Formula  Space group  System  Theory  Remark  Transition level above valence band (0/-1) [eV]
CsNa2ErO3  P-1  N on O's site  ML-HSE  further charges may be stable; 4f levels left out  2.52
ordered Sc₀.₃In₀.₂Ga₀.₅N  #25  N on the Ga site (N_{Ga})  ML-r2SCAN with HSE06 band edges  further charges may be stable  1.79
Ge  #194  substitutional Co (Co_{Ge})  ML-HSE  further charges may be stable  0.08
K₂Mg(H₂V₂O₇)₂·2H₂O  #2  vacancy on the K sublattice (v_{K})  ML-HSE  further charges may be stable  0.99
MgSn₂O₃  #62  Fe at the Sn position (Fe_{Sn})  ML-r2SCAN with HSE06 band edges  further charges may be stable  1.38
Sc₄O₄S₃  #38  vacancy on the Sc sublattice (V_{Sc})  ML-HSE  further charges may be stable  0.22
HfS₂  #166  Cl at the S position (Cl_{S})  ML-r2SCAN+rVV10 with HSE06 band edges  further charges may be stable  2.08
MgGa2SiAs4  I-42m  P on Si's site  ML-r2SCAN with HSE06 band edges  further charges may be stable  1.56
GaNbO₄  #3  W at the Nb position (W_{Nb})  ML-DD-RSH-CAM  further charges may be stable  4.86
C₁₀H₁₈S₂O₈Zn  #14  vacancy on the H sublattice (V_{H})  ML-r2SCAN+rVV10 with HSE06 band edges  further charges may be stable  3.37
SnS₂  #164  O at the Sn position (O_{Sn})  ML-r2SCAN+rVV10 with HSE06 band edges  further charges may be stable  1.98
RaNa2Si2NiO8  P42/m  Ra on Ni's site  ML-r2SCAN with HSE06 band edges  further charges may be stable  1.59
AgCl·2H₂O  #14  Cl self-interstitial (Clᵢ)  ML-HSE  further charges may be stable  1.35
Ca₂BiO₂(AsO₄)  #36  C at the O position (C_{O})  ML-DD-RSH-CAM  further charges may be stable  3.64
K₂InBeS₄  #82  vacancy on the K sublattice (V_{K})  ML-r2SCAN with HSE06 band edges  further charges may be stable  0.65
CaGeN₂  #122  vacancy on the Ca sublattice (V_{Ca})  ML-HSE  further charges may be stable  0.58